A fitted model's guesses for real and hypothetical materials

Compound & Symmetry & Case & Functional & Remark & Result \\
\hline
BeGdCsTe3 & Cmcm, no. 63 & - & ML-r²SCAN+rVV10 & - & hole mass 0.52 m_e \\
ML HfSe2/VTe2 interface & - & - & ML-r²SCAN+rVV10 with HSE06 band edges & this method failed a lab check & electron barrier 0.27 eV \\
Cr10BaO15 & Cmce, no. 64 & - & ML-r²SCAN+U & - & shear modulus 85 GPa \\
ScMgLiF6 & P4_2nm, no. 102 & - & ML-r²SCAN & - & estimated band gap 7.34 eV \\
Sn2MgO5 & Cmcm, no. 63 & - & ML-r²SCAN & - & electron effective mass 0.30 m_e \\
Sn2Pd6As & P-62m, no. 189 & - & ML-r²SCAN & - & formation energy -0.49 eV/atom \\
amorphous In-Nb-O (cation ratio In:Nb = 81:19) & - & - & ML-r²SCAN+rVV10 & a learned potential made the glass & density 6.47 g/cm³ \\
amorphous Al37Zn37Bi26 oxide & - & - & ML-r²SCAN+rVV10 & a learned potential made the glass & density 5.87 g/cm³ \\
ordered Mg0.25Zn0.75O & Pmn2_1, no. 31 & substitutional Cl on the O site & ML-HSE & further charges may be stable & transition level above valence band (0/-1) 3.67 eV \\
ZnNbTi2(113) & P4/mmm, no. 123 & - & ML-r²SCAN & - & work function 3.98 eV \\
V5Na3Se14 & P31m, no. 157 & - & ML-TASK & - & estimated band gap 0.16 eV \\
Fm-3m Au(111) on R-3 CrCl3(0001) & - & - & ML-r²SCAN+rVV10 with HSE06 band edges & this method failed a lab check & electron barrier 0.84 eV \\
amorphous silicon germanium calcium oxide (Si0.53Ge0.37Ca0.1O1.9) & - & - & ML-r²SCAN & a learned potential made the glass & static dielectric constant 5.49 \\
strontium tetraphosphate & P-1, no. 2 & - & ML-r²SCAN & - & electronic permittivity 2.61 \\
ZnEuP & P6_3/mmc, no. 194 & Eu and Zn on each other's sites, charge: 0 & ML-r²SCAN & - & energy to exchange two nearby atoms 4.01 eV \\
amorphous lanthanum germanium yttrium oxide (La0.6Ge0.23Y0.17O1.615) & - & - & ML-r²SCAN & a learned potential made the glass & estimated gap with tail states 3.96 eV \\